Calculated results with some random noise added

Y2O3 [Ia-3], Sb interstitial [-1], bixbyite
functional: approximate HSE06
kinetic barrier to long-range diffusion (in all three dimensions): 1.71 eV

HfO2 [P21/c], calcium migration by the interstitial mechanism, monoclinic, charge +2
functional: approximate HSE06
migration energy (within the (-1 0 2) plane): 2.53 eV

rutile germanium dioxide [P4<sub>2</sub>/mnm], interstitial vanadium diffusion, triply positive, unpaired electrons: 2
functional: approximate r²SCAN
E<sub>m</sub> along [0 0 1]: 0.81 eV